A fitted model's guesses for materials that may not exist.

Task: estimate the ML model of the study of adsorption in HSE06+D4 (starting from r2SCAN's structures) result for the (21-34) surface of FeHfO3 (R-3).
Answer: HSE06-D4 adsorption energy of H2O -1.1 eV

Task: estimate the ML-r2SCAN+rVV10 result for LaSnAs2 (P4/mmm, No. 123).
Answer: predicted band gap 0.0 eV

Q: What does ML-HSE06 give for Sr6YSc(AsO3)6(10-11) (R-3, No. 148) (from the bulk band edges)?
A: The ionization potential is 5.9 eV.

Q: What does ML-r²SCAN give for Y2Ga4O9(100) (P-1, No. 2) (from the bulk band edges)?
A: The ionization potential is 6.8 eV.